A fitted model's guesses for known or invented materials

ML-HSE06 predicts that AsIn3S6 (C2/c) has a predicted band gap of 1.71 eV.
ML-r2SCAN+rVV10 with HSE06 band edges gives R-3m Bi2Se3(0001) on P63/mmc Li3As(0001) a valence offset (film less substrate) of -1.00 eV.
ML-r2SCAN+rVV10 gives bilayer SiP (remark: this method failed a lab check) a work of separation of 0.255 J/m².
ML-r2SCAN gives CsCaAsO4 (P21/m) a formation energy of -2.24 eV per atom.
ML-r2SCAN with HSE06 band edges predicts that Ta vacancy in AlTaO4 (P-1) (remark: further charges may be stable) has a transition level above valence band (0/-1) of 2.00 eV.
ML-r2SCAN+rVV10 gives NaLuS2(10-14) with a NaCl(100) overlayer (remark: this method failed a lab check) a work of separation of 0.64 J/m².
an ML model of a dielectric-dependent hybrid with spin–orbit coupling predicts that K0.5Ag0.5NbO3/Sr0.5Pb0.5HfO3 grown on Ba0.5Sr0.5ZrO3(001) (remark: this method failed a lab check) has an electron barrier from the first layer into the second of 1.96 eV.
ML-r2SCAN predicts that a (0001)-oriented surface of Ba3CrN3 (P63/m) has a work function of 2.31 eV.